At the ML-r²SCAN level, Eu3Pt4Ga4 in Pmmn shows a transverse sound speed of 1.50 km/s.
At the ML-r²SCAN level, SnH in P63/mmc shows a transverse sound speed of 1.77 km/s.
According to ML-r²SCAN, VTiTa4Si3C3 in P-42m has a transverse sound speed of 3.60 km/s.
At the ML-r2SCAN+rVV10 level, Sn2Bi2Se5 in P-3m1 shows a transverse sound speed of 1.85 km/s.
According to ML-r²SCAN, MgSb4 in P21/c has a transverse sound speed of 1.91 km/s.
According to ML-r²SCAN, Pb2Mn2Ti2C in I4/mmm has a transverse sound speed of 2.20 km/s.
At the ML-r²SCAN level, Ga2Mn2Nd in I4/mmm shows a transverse sound speed of 2.81 km/s.
At the ML-r²SCAN level, AgHf6As2 in P-62m shows a transverse sound speed of 2.38 km/s.
At the ML-r²SCAN level, Sr6ScInB6O18 in R-3 shows a transverse sound speed of 3.36 km/s.
At the ML-r²SCAN level, Ir6GaSn in Amm2 shows a transverse sound speed of 2.42 km/s.
At the ML-r²SCAN level, Pd5Zn5Y2La3 in P-62m shows a transverse sound speed of 1.67 km/s.
At the ML-r²SCAN level, Hf15Ta2Ti4Rh3 in P3m1 shows a transverse sound speed of 2.14 km/s.
According to ML-r2SCAN+rVV10, Mg2SiGeAu4Se8 in P-3m1 has a transverse sound speed of 1.39 km/s.
At the ML-r²SCAN level, PbZn3Sc in I4mm shows a transverse sound speed of 1.96 km/s.
At the ML-r²SCAN level, Nb2MoSi6 in C222 shows a transverse sound speed of 5.17 km/s.
At the ML-r²SCAN level, Au2Al6MgY6 in P1 shows a transverse sound speed of 2.80 km/s.